These calculated values have been blurred a little, so none is exact.

For the highest saddle-point energy for solute jumps of N migration by the vacancy mechanism in WS2 (P63/mmc, bulk 2H, on S's site, paired with a vacancy of S, charge +1), approximate HSE yields 3.67 eV.
What does approximate HSE give for the highest saddle-point energy for solute jumps of migration of the Sn_In–V_In pair in zincblende InP (No. 216, q = -2)? about 2.3 eV.
Applied to migration of the Cl_S–V_S pair in bulk 2H-MoS2 (No. 194, q = +1) (remark: In r2SCAN, at the highest saddle, a mostly empty level lies below the host's valence edge, so the defect may not quite hold this charge there), approximate HSE gives the highest saddle-point energy for solute jumps as about 3.38 eV.
The highest saddle-point energy for solute jumps that approximate r²SCAN assigns to P migration by the vacancy mechanism in TiN (Fm-3m, rock-salt, on N's site, paired with a vacancy of N) is about 3.27 eV.
Note that the approximate HSE highest saddle-point energy for solute jumps for migration of the Zr_Y–V_Y pair in rhombohedral YOF (No. 166, q = -2) (remark: In r2SCAN the search met a form with two or more host atoms on other elements' sites, 3.0 eV under the path's top) is 2.6 eV.
Property: highest saddle-point energy for solute jumps; system: migration of the Zn_Ta–V_Ta pair in bcc Ta (No. 229); approximate r²SCAN value: about 0.36 eV.
When migration of the Si_B–V_B pair in zincblende BN (No. 216, q = -2) is treated with approximate r²SCAN, the highest saddle-point energy for solute jumps is about 0.67 eV.
In approximate r²SCAN, the highest saddle-point energy for solute jumps associated with migration of the Ti_Hf–V_Hf pair in polar orthorhombic HfO2 (No. 29, q = -4) is 2.53 eV.
Property: highest saddle-point energy for solute jumps; system: migration of the Al_Ga–V_Ga pair in β-Ga2O3 (No. 12, q = -3) (remark: r2SCAN's barrier changed by -0.31 eV from the smaller supercell to the larger, so it may not be converged in the cell's size); approximate HSE value: 1.84 eV.
For migration of the Cl_O–V_O pair in zircon-type HfSiO4 (No. 141, q = +1) (remark: At the highest saddle the closed shell isn't the lowest electronic state), the highest saddle-point energy for solute jumps at the approximate HSE level of theory is about 3.53 eV.
For migration of the Nb_Hf–V_Hf pair in polar orthorhombic HfO2 (No. 29, q = -3) (remark: The r2SCAN search in the smaller supercell gave a path whose top lies 0.3 eV above this path's highest saddle in that same cell), we find the approximate HSE highest saddle-point energy for solute jumps to be about 2.03 eV.
If approximate r²SCAN is used for migration of the Cl_O–V_O pair in bixbyite Y2O3 (No. 206, q = +3), the resulting highest saddle-point energy for solute jumps is 1.53 eV.
Q: What is the approximate r²SCAN highest saddle-point energy for solute jumps for migration of the Al_Ni–V_Ni pair in fluorite-type NiSi2 (No. 225) (remark: In r2SCAN the search met a form with two or more host atoms on other elements' sites, 3.2 eV under the path's top)? A: 3.79 eV.
Evaluating the highest saddle-point energy for solute jumps for migration of the Mn_Rh–V_Rh pair in fcc Rh (No. 225) with approximate r²SCAN gives 1.12 eV.
Within approximate r²SCAN, the highest saddle-point energy for solute jumps for migration of the O_S–V_S pair in bulk 2H-MoS2 (No. 194, q = 0) (remark: At the highest saddle the closed shell isn't the lowest electronic state; If the spin changes on the way, to 2 unpaired electrons, the barrier in r2SCAN could be as low as 2.74 eV; If the spin changes on the way, to 2 unpaired electrons, the barrier in HSE06 could be as low as 2.54 eV) comes to about 2.66 eV.
